Estimated by a model fitted to DFT

1. β-Ga2O3 (C2/m), Fe on Ga's site next to Te on O's site: ML-HSE06 (remark: shallow levels aren't counted) (2+/+) level relative to the valence band maximum 1.61 eV
2. BN (F-43m), N-vacancy-assisted migration of N-site Cl, zinc-blende, charge state +1: ML-r2SCAN migration barrier 7.48 eV
3. ferroelectric orthorhombic HfO2, Sc–Co defect pair (Sc_Hf–Co_i): surrogate HSE06 (remark: shallow levels aren't counted) (3+/2+) level relative to the valence band maximum 0.29 eV
4. Y3Al5O12 (Ia-3d), Ni hopping between interstitial positions, garnet, charge state +1: surrogate r2SCAN migration barrier 0.61 eV
5. cubic Y2O3 (Ia-3), Zn–vacancy defect pair (ZnY–VY): estimated HSE06 Eb (energy cost of separating the pair) for Zn_Y^{-} + V_Y^{-} → (Zn_Y-V_Y)^{2-} 0.77 eV
6. monoclinic ZrO2 (P21/c), Ba on Zr's site next to Mg on Zr's site: ML-predicted HSE06 Eb (energy cost of separating the pair) for Fermi energy at mid-gap -0.26 eV
7. zinc-blende GaAs (F-43m), As on Ga's site next to Sn on Ga's site: ML-estimated HSE06 (remark: shallow levels aren't counted) (2+/+) level relative to the valence band maximum 0.49 eV
8. alpha-Al2O3 (R-3c), Nb on Al's site next to interstitial O: surrogate HSE06 Eb (energy cost of separating the pair) for neutral defects 3.54 eV
9. Sc2O3 (Ia-3), Ge hopping between interstitial positions, bixbyite, charge state 0: ML-predicted HSE06 migration barrier 0.99 eV
10. beta-Si3N4 (P63/m), Ge on Si's site next to P on N's site: ML-estimated HSE06 Eb (energy cost of separating the pair) for Ge_Si^{2-} + P_N^{0} → (Ge_Si-P_N)^{2-} 1.12 eV
11. 4H-SiC (P63mc), interstitial C next to interstitial vanadium (V, which isn't a vacancy): ML-estimated HSE06 Eb (energy cost of separating the pair) for C_i^{0} + vanadium_i^{0} → (C_i-vanadium_i)^{0} 3.31 eV
12. wurtzite GaN (P63mc), Mo on Ga's site next to W on Ga's site: ML-estimated HSE06 Eb (energy cost of separating the pair) for Mo_Ga^{+} + W_Ga^{+} → (Mo_Ga-W_Ga)^{2+} -0.03 eV
13. rutile GeO2, Li–H defect pair (Li_Ge–H_i): ML-predicted HSE06 Eb (energy cost of separating the pair) for Li_Ge^{0} + H_i^{+} → (Li_Ge-H_i)^{+} 1.14 eV
14. SnO (P4/nmm), Cr hopping between interstitial positions, tetragonal, charge state +2: surrogate r2SCAN migration barrier 0.82 eV
15. 2H-MoS2 (P63/mmc), Ni on Mo's site next to Si on S's site: estimated HSE06 (remark: shallow levels aren't counted) (−/2−) level relative to the valence band maximum 1.14 eV
16. bixbyite In2O3 (Ia-3), Al–Mo defect pair (AlIn–MoIn): surrogate HSE06 Eb (energy cost of separating the pair) for neutral defects 0.01 eV